Fe$_4$CuPdRh$_{10}$ (space group P6$_3$/mmc) by ML-r2SCAN meta-GGA → shear modulus of elasticity 95 GPa
LiLaScAgSe$_4$ (space group C2) by ML-r2SCAN meta-GGA → high-frequency dielectric constant ε$_∞$ 8.0
RbNaTiO3 (space group C2/c) by ML-r2SCAN meta-GGA → high-frequency dielectric constant ε$_∞$ 3.2
IrTe$_2$/1L BiOBr by ML-r2SCAN+rVV10 → work per unit area to rigidly separate the interface 0.2 J/m^2
TbVO4 (space group I41/a) by ML-r2SCAN meta-GGA → CBM effective mass 3 mₑ
α-CaF$_2$ (111)/cubic InP (111)A interface, lattice match 2 by ML-r2SCAN+rVV10 (remark: this method failed a lab check) → ideal work of separation (W$_{sep}$) 0.5 J/m^2
Zn$_6$Co$_6$CuAu (space group Imm2) by ML-r2SCAN meta-GGA → heat of formation 0.0 eV/atom
Pt (space group Fm$\bar{3}$m), dilute limit of Al doping by ML-r2SCAN meta-GGA → ΔH$_{sol}$ (elemental solute reference) -3.0 eV
Li$_2$In$_8$Mo$_6$As$_2$Se$_{15}$ (space group P2$_1$) by ML-r2SCAN meta-GGA → r2SCAN high-frequency relative permittivity 13
AlNbO4 (space group C2/m), O migration by the vacancy mechanism, charge: -2, path: the easiest by ML-HSE06 on a learned potential's paths → migration barrier 0.8 eV
Ba7CuW8O32 (space group P1) by ML-B3LYP → high-frequency dielectric constant ε$_∞$ 3.2
NaInW$_2$S$_8$ (space group P2/c), calculated at 300 K by ML-r2SCAN meta-GGA → κ$_L$ (isotopically pure) 1.1 W m⁻¹ K⁻¹